A fitted model's guesses for real and hypothetical materials (not simulated directly).

Formula  Space group  System  Theory  Remark  Result
single-layer arsenene/Cd (0001) interface  -  -  ML-r2SCAN+rVV10 with HSE06 band edges  this method failed a lab check  n-type Schottky barrier height 0.49 eV
WRuB2  Pmmn  -  ML-r2SCAN  -  intrinsic resistivity at 300 K 19.9 μΩ-cm
Mg9Zn4Ni18Ag  I41/amd  (110) surface  ML-r2SCAN  -  workfunction 4.09 eV
glassy Ga<sub>0.35</sub>Ge<sub>0.36</sub>S<sub>0.29</sub>  -  -  ML-r2SCAN+D3  a learned potential made the glass  energy of formation per atom -0.33 eV/atom
Zr3FeLa5  P-3m1  (10-11) surface  ML-r2SCAN  -  specific surface energy 0.86 J/m^2
Rh (001)/LaOBr (001)  -  -  ML-r2SCAN+rVV10 with HSE06 band edges  -  n-type Schottky barrier height 1.69 eV
glassy Ta<sub>0.89</sub>Te<sub>0.11</sub>O<sub>2.445</sub>  -  -  ML-r2SCAN  a learned potential made the glass  DC dielectric constant 19.5
Ca<sub>16</sub>GaSbPt<sub>2</sub>Rh<sub>2</sub>  No. 12  -  ML-r2SCAN  -  rigidity modulus 15.3 GPa
glassy SiLaO<sub>x</sub>N<sub>y</sub> (Si:La = 83:17, O:N = 30:70)  -  -  ML-r2SCAN+rVV10  a learned potential made the glass  density 3.70 g/cm³
Sr2LaF7  R3m  B on F's site, in the growth that favours it most  ML-r2SCAN with HSE06 band edges  further charges may be stable  formation energy with the Fermi level at midgap 2.50 eV
Cu<sub>3</sub>Hf<sub>7</sub>  No. 229  -  ML-PBEsol  -  incompressibility 124 GPa
Ti (0001) contact to MgI<sub>2</sub> (0001)  -  -  ML-r2SCAN+rVV10 with HSE06 band edges  this method failed a lab check  n-type Schottky barrier height 0.58 eV
Rb<sub>2</sub>LiBO<sub>3</sub>  No. 5  substitutional La on the B site, under the most favorable growth conditions for the defect  ML-r2SCAN with HSE06 band edges  further charges may be stable  formation energy with the Fermi level at midgap 1.87 eV
Au<sub>2</sub>SbTe<sub>2</sub>  No. 164  (0001) surface  ML-RPBE  -  RPBE ΔE<sub>ads</sub>(*O) 1.89 eV
interface between Mn<sub>3</sub>Sr and ZrO<sub>2</sub>  -  -  ML-r2SCAN  a learned potential made the glass  rigid work of separation 2.57 J/m^2
single-layer ZrSe<sub>2</sub>/TaSe<sub>2</sub> interface  -  -  ML-r2SCAN+rVV10  -  unrelaxed W<sub>sep</sub> 0.26 J/m^2